Approximate values: calculated results with some random noise added.

For the electron barrier of a chromium monoboride/cadmium telluride (110) Schottky junction (remark: this method failed its lab check), approximate r2SCAN with HSE06 band edges yields 0.42 eV.
Note on substitutional Zn on Ge or Si sites at the Si0.75Ge0.25/Si(110) interface (at a coverage of 1.19 × 10¹⁴ atoms cm⁻²) (remark: the alloy is an ordered stand-in): partition energy (inside Si0.75Ge0.25 less inside Si) with approximate DFT-r2SCAN is -0.11 eV.
The approximate DFT-HSE06 number for the binding energy (positive if they attract) (Fermi level at the conduction band's bottom) of Mg on Al's site next to a vacancy of Al in rhombohedral LaAlO3 (R-3c) is about -0.66 eV.
In approximate DFT-HSE06, the metastable transition level below conduction band (+1/0) associated with Zr on Sc's site next to interstitial H in cubic Sc2O3 (Ia-3) is about 3.41 eV.
The approximate DFT-HSE06 prediction for the binding energy (positive if they attract) (between neutral defects) of a substitutional C impurity paired with a substitutional C impurity in germanium is about -1.21 eV.
The approximate DFT-HSE06 value of the migration barrier (in all three dimensions) for migration of the Zn interstitial in cadmium telluride (doubly positive) is 0.92 eV.
With exchange and correlation described by approximate DFT-r2SCAN, the segregation energy (from the interior of Al0.25Ga0.75N) for the B-for-Al or B-for-Ga substitution at the heterointerface of Al0.25Ga0.75N on (0001)-oriented GaN (at a coverage of 2.85 × 10¹⁴ atoms cm⁻²) is 0.10 eV.
The approximate DFT-r2SCAN result for the segregation energy (from the interior of GaN) of Be in place of Al or Ga at the interface of AlN on GaN(0001) (2.85×10¹⁴ per cm²) is -0.02 eV.
The approximate r2SCAN+rVV10 with HSE06 band edges prediction for the hole barrier of a film of vanadium nitride (100) on silver copper sulfide (010) (remark: this method failed a lab check: a barrier's change between two metals on one substrate) is about 1.0 eV.
